Compound	Space group	System	Method	Remark	Result
SrTl2O4	Pnma	-	ML-r2SCANh	-	total (electronic + ionic) dielectric constant 19.0
TiC on GaN(0001)	-	-	ML-r2SCAN with HSE06 band edges	this method failed a lab check	n-type Schottky barrier height 1.28 eV
amorphous Ge14P17Te55Si14	-	-	ML-r2SCAN+rVV10	a learned potential made the glass	modulus of elasticity 21.9 GPa
ScRh on SiGe(110)	-	-	ML-DFT (r2SCAN)	-	interfacial energy 0.41 J m-2
Ca2Sc3Si9F49	R-3c	-	ML-DFT (r2SCAN)	without LO-TO splitting	ω_max(Γ) 902 cm⁻¹
YIr2 contact on β-Ga2O3(100)	-	-	ML-r2SCAN with HSE06 band edges	this method failed a lab check	n-type Schottky barrier height 0.28 eV
Hg3PdO6F2	P2	-	ML-r2SCAN+rVV10	-	predicted band gap 0.65 eV
LiRaYS3	Cmcm	neutral S vacancy, S-rich	ML-DFT (r2SCAN)	-	formation energy E_f 4.82 eV
Sb3Se4	R-3m	(11-26) facet	ML-r2SCAN+D4	-	γ_surf 0.17 J m-2
AlAg4BSbO8	P-1	-	ML-DFT (r2SCAN)	without LO-TO splitting	ω_max(Γ) 979 cm⁻¹
TeO3	C2	temperature: 300	ML-DFT (r2SCAN)	-	isotopically pure average lattice thermal conductivity at 300 K (r2SCAN, BTE) 19.7 W/m-K
ordered Cd0.5Zn0.5Te	P-4m2	Ga on the Zn site	ML-hybrid DFT (HSE06)	further charges may be stable	(0/+) charge transition level above the VBM 1.74 eV